Estimates, from a fitted model

# ML-estimated C_44 [GPa]; ML-estimated Debye temperature [K]; ML-estimated melting point T_m [kelvins]; ML-estimated linear thermal expansion coefficient [ppm/K]
Ta2Pd0.6895C0.2955 | 104 281 2259 7.6
Pd0.94Ir0.06 | 79 275 1695 12
Mo3Sb6.7Ti0.3 | 67 296 1467 11
RbNaSO4 | 18.2 343 1034 29
Rb0.94K0.06I | 3.05 109 876 42
Fe0.58Ni0.42 | 97 382 1462 12
Sr3Ni2Pd9 | 49.3 255 1440 15
hexagonal Ta3Se4 [No. 176] | 66 237 1750 11
Rb4AlF7 | 15.0 267 1096 27
cubic EuTi0.97Nb0.03O3 [No. 221] | 111 539 2238 9
Ba8SrSc2Bi6O21 | 36.1 276 1509 12
YGa5.8Cu6.2 | 57 377 1125 16
NaMgCl3 | 13.7 299 781 30
CaMg6 | 19.3 390 871 22
Br3Cl6RuSr3 | 12.5 190 865 22
Ba0.1Na0.9 | 3.91 148 427 54
Mg3Rh2Si3O12 | 84 649 1865 6.7
Sr0.3Hf0.7N | 146 471 2913 8
hexagonal MnB6 [No. 194] | 212 1155 2094 7.3
Fe0.65Ni3.35 | 122 452 1611 12
KRbH2 | 7.8 237 758 30
tellurium(VI) fluoride | 5.7 179 262 31
La1.46Sr0.54MgO4 | 76 444 2075 12
Y0.8Hf0.2N0.8 | 100 487 2593 8
thulium tribromide | 6.6 139 1174 23
Si2As2O9 | 58 535 1248 7.3
DyMn2Be4Sn3 | 61 363 1412 14
Al0.8Co6.32W0.704V0.176 | 151 448 1504 11
K2NaAlSbP | 12.8 245 1013 24
Yb0.25BiPd0.75Se | 24.0 176 1082 14
Ir0.19Cr0.81O2 | 108 614 1712 6.5
magnesium zirconium trioxide | 91 624 2349 8